Machine-learning estimates, not calculations

{"formula": "tetragonal Mo2N(101)/cubic SrSe(100) junction", "xc": "estimated r2SCAN+rVV10", "remark": "this method failed a lab check: work of separation", "work of separation [J/m²]": 1.6}